Estimates for ideal, clean interfaces

surrogate r2SCAN+rVV10 run on Fm-3m Ca(110) deposited on Fm-3m LiBr(100) (remark: this method failed a lab check: work of separation) finished: work of separation W_sep = 0.37 J m⁻²
surrogate r2SCAN+rVV10 run on Fm-3m ZrC(100) on I41/amd Mo2N(001) finished: work of separation W_sep = 2.53 J m⁻²
surrogate r2SCAN+rVV10 run on Im-3m Nb(111) deposited on I4/mmm In(101) finished: work of separation W_sep = 2.87 J m⁻²
surrogate r2SCAN+rVV10 run on Immm LiC(011) deposited on Cmc21 Si2N2O(110) finished: work of separation W_sep = 1.93 J m⁻²
surrogate r2SCAN+rVV10 run on Cmcm CrB(021) deposited on R-3m Ba3V2O8(0001) (remark: this method failed a lab check: work of separation) finished: work of separation W_sep = 0.46 J m⁻²
surrogate r2SCAN+rVV10 run on Pm-3n V3Si(100) deposited on Pm-3m HoRh(100) finished: work of separation W_sep = 4.79 J m⁻²
surrogate r2SCAN+rVV10 run on P4mm PbTiO3(100) on Fm-3m BaS(100) finished: work of separation W_sep = 0.8 J m⁻²
surrogate r2SCAN+rVV10 run on P63/mmc WB2(0001) deposited on Pm-3m LaPd3(110) finished: work of separation W_sep = 3.92 J m⁻²